Machine-learning estimates, not calculations

Task: estimate the ML-HSE06 result for the Ni_i–Si_Hf complex in baddeleyite-type HfO2.
Answer: binding energy (energy cost of separating the pair) for Si_Hf^{0} + Ni_i^{0} -> (Si_Hf–Ni_i)^{0} 1.39 eV

Task: estimate the ML-HSE06 result for vacancy-mediated bromine diffusion on the tellurium sublattice in CdTe (1+ charge state).
Answer: migration barrier 1.64 eV

Q: What does ML-HSE06 give for the La_Ga–C_O complex in monoclinic Ga2O3?
A: The binding energy (energy cost of separating the pair) for C_O^{+3} + La_Ga^{0} -> (C_O–La_Ga)^{+3} is 0.34 eV.

Q: What does surrogate HSE06 give for the Mg_Zr–Ge_Zr complex in HfZrO4 (Pc, no. 7) (ordered alloy structure)?
A: The binding energy (energy cost of separating the pair) for Ge_Zr^{0} + Mg_Zr^{-2} -> (Ge_Zr–Mg_Zr)^{-2} is 0.25 eV.

Task: estimate the surrogate r2SCAN result for migration of the germanium interstitial in bixbyite Sc2O3 (Ia-3, no. 206) (4+ charge state).
Answer: migration barrier 2 eV

Task: estimate the surrogate HSE06 result for the O_N–Cl_N complex in sinoite (Si2N2O).
Answer: binding energy (energy cost of separating the pair) for Cl_N^{+2} + O_N^{+1} -> (Cl_N–O_N)^{+3} -1.28 eV

Task: estimate the estimated HSE06 result for the Sr_Ga–Cl_As complex in GaAs (remark: shallow levels aren't counted).
Answer: charge-state transition level (+1/−1) referenced to the VBM 1.24 eV

Task: estimate the ML-HSE06 result for migration of the antimony interstitial in θ-Al2O3 (C2/m, no. 12) (3+ charge state).
Answer: migration barrier 1.35 eV

Task: estimate the estimated HSE06 result for the H_i–Cl_C complex in 3C-SiC.
Answer: binding energy (energy cost of separating the pair) for Fermi energy at mid-gap 0.95 eV

Task: estimate the ML-predicted HSE06 result for the Sc_Zr–Ba_Zr complex in monoclinic ZrO2.
Answer: binding energy (energy cost of separating the pair) for Fermi energy at the conduction band edge -0.16 eV

Task: estimate the ML-predicted HSE06 result for migration of the indium interstitial in ZnO (1+ charge state).
Answer: migration barrier 0.93 eV

Task: estimate the estimated HSE06 result for a pair made of a Re-on-Sn substitution and a Li interstitial defect in rutile SnO₂ (remark: shallow levels aren't counted).
Answer: charge-state transition level (+2/+1) referenced to the VBM 2.83 eV

Task: estimate the ML-HSE06 result for the vanadium interstitial neighboring the potassium interstitial in GaN.
Answer: binding energy (energy cost of separating the pair) for Fermi energy at the conduction band edge 0.44 eV

Q: What does estimated HSE06 give for the Pd_Si–P_Si complex in Si (remark: shallow levels aren't counted)?
A: The charge-state transition level (+1/0) under the CBM is 0.59 eV.

Task: estimate the ML-HSE06 result for migration of the nickel interstitial in diamond-cubic C (Fd-3m, no. 227) (2+ charge state).
Answer: migration barrier 1.14 eV

Task: estimate the ML-predicted HSE06 result for the Va_In–Zn_In complex in bixbyite In2O3 (Ia-3, no. 206).
Answer: binding energy (energy cost of separating the pair) for Fermi energy at mid-gap 0.8 eV